Estimated by a model fitted to DFT

With ML-predicted r2SCAN+rVV10, we obtain for Cmce CoGe2(110) on I-42d ZnSnP2(101) (remark: this method failed a lab check: work of separation) a work of separation of 2.1 J/m².
Calculations on C15 LuIr2 (111) on top of rock-salt TbTe (100) with ML-predicted r2SCAN+rVV10 yield a work of separation of 2.3 J/m².
With ML-predicted r2SCAN+rVV10, we obtain for R-3m PtCoO2(01-12) on I-42d CuAlS2(110) (remark: this method failed a lab check: work of separation) a work of separation of 1.1 J/m².
Calculations on I4/mmm MoSi2(110) on Fm-3m LiBr(100) with ML-predicted r2SCAN+rVV10 (remark: this method failed a lab check: work of separation) yield a work of separation of 0.6 J/m².
Calculations on cubic ZrRu (100) on top of orthorhombic GeAsSe (001) with ML-predicted r2SCAN+rVV10 (remark: this method failed a lab check: work of separation) yield a work of separation of 2.9 J/m².
Calculations on fcc Pt (111) on top of MAX-phase Zr2InN (0001) with ML-predicted r2SCAN+rVV10 yield a work of separation of 6 J/m².
With ML-predicted r2SCAN+rVV10, we obtain for delafossite PtCoO2 (11-20) on top of trigonal Ag2F (10-10) a work of separation of 1.6 J/m².
With ML-predicted r2SCAN+rVV10, we obtain for Fm-3m TiC(100) on I4/mcm Hf2Si(001) a work of separation of 3.5 J/m².
Calculations on L21 Co2FeAl (110) on top of hexagonal Pt2B (0001) with ML-predicted r2SCAN+rVV10 yield a work of separation of 4.1 J/m².
Calculations on trigonal PtSe2 (0001) on top of Heusler Co2MnSn (111) with ML-predicted r2SCAN+rVV10 yield a work of separation of 1.9 J/m².
Calculations on orthorhombic Pd3Te2 (010) on top of wurtzite-stannite Cu2MgSiSe4 (010) with ML-predicted r2SCAN+rVV10 (remark: this method failed a lab check: work of separation) yield a work of separation of 0.7 J/m².
With ML-predicted r2SCAN+rVV10, we obtain for CrB-type NiB (010) on top of orthorhombic MoP2 (111) a work of separation of 2.4 J/m².
With ML-predicted r2SCAN+rVV10, we obtain for bcc W (110) on top of β-Ta2N (10-10) a work of separation of 4.5 J/m².
With ML-predicted r2SCAN+rVV10, we obtain for tetragonal Mn2Au (103) on top of fcc Pt (111) a work of separation of 4.1 J/m².
With ML-predicted r2SCAN+rVV10, we obtain for P63/mcm Nb5N6(0001) on I4/mmm NbGa3(001) a work of separation of 2.2 J/m².
With ML-predicted r2SCAN+rVV10, we obtain for Co (0001)/Ta-terminated 211 MAX-structured Ta2AlC (0001) (remark: this method has passed no lab check, and failed one on pairs that react) a work of separation of 5.2 J/m².
With ML-predicted r2SCAN+rVV10, we obtain for Pbcn W2C(111) on P42/mnm TaO2(110) a work of separation of 2.6 J/m².
With ML-predicted r2SCAN+rVV10, we obtain for cubic MgAu (111) on top of chalcopyrite-type CuPN2 (100) (remark: this method failed a lab check: work of separation) a work of separation of 3.2 J/m².
With ML-predicted r2SCAN+rVV10, we obtain for tetragonal Sn (100) on top of orthorhombic Ag3Sn (021) a work of separation of 1.2 J/m².
With ML-predicted r2SCAN+rVV10, we obtain for Pb(001) on Sn-ended Ti2SnC(0001) (211 MAX structure) (remark: this method has passed no lab check, and failed one on pairs that react) a work of separation of 1.1 J/m².
With ML-predicted r2SCAN+rVV10, we obtain for hexagonal PtSn (10-10) on top of cubic SrHg (110) a work of separation of 2 J/m².
With ML-predicted r2SCAN+rVV10, we obtain for fcc Cu (111) on top of hexagonal SrAgP (0001) (remark: this method failed a lab check: work of separation) a work of separation of 1.7 J/m².
With ML-predicted r2SCAN+rVV10, we obtain for trigonal AgScSe2 (0001) on top of cubic GaAs (111)A a work of separation of 1.1 J/m².
Calculations on Sb (0001)/thortveitite-structured Y2Si2O7 (111) with ML-predicted r2SCAN+rVV10 (remark: this method failed a lab check: a work of adhesion's change between two substrates) yield a work of separation of 0.3 J/m².
Calculations on hexagonal NaO (10-10) on top of rhombohedral RbSmO2 (10-14) with ML-predicted r2SCAN+rVV10 yield a work of separation of 0.9 J/m².
With ML-predicted r2SCAN+rVV10, we obtain for tetragonal FePd (001) on top of hexagonal TaB2 (10-11) a work of separation of 3.8 J/m².
Calculations on fcc Ni (100) on top of MAX-phase Zr2InN (10-10) with ML-predicted r2SCAN+rVV10 yield a work of separation of 2.6 J/m².
Calculations on InSe (0001) [P63/mmc] on top of trigonal CdAs2O6 (10-10) with ML-predicted r2SCAN+rVV10 yield a work of separation of 0.3 J/m².
With ML-predicted r2SCAN+rVV10, we obtain for monoclinic AlWO4 (20-1) on top of rhombohedral Al2O3 (01-12) a work of separation of 0.7 J/m².
Calculations on fcc Pd (111) on top of trigonal CaMg2As2 (10-11) with ML-predicted r2SCAN+rVV10 (remark: this method failed a lab check: work of separation) yield a work of separation of 1.9 J/m².
Calculations on CsCl-type PrHg (100) on top of AlB2-type YSi2 (10-10) with ML-predicted r2SCAN+rVV10 yield a work of separation of 2.4 J/m².
Calculations on orthorhombic Pd7Se4 (110) on top of tetragonal MgSiAs2 (110) with ML-predicted r2SCAN+rVV10 (remark: this method failed a lab check: work of separation) yield a work of separation of 1.6 J/m².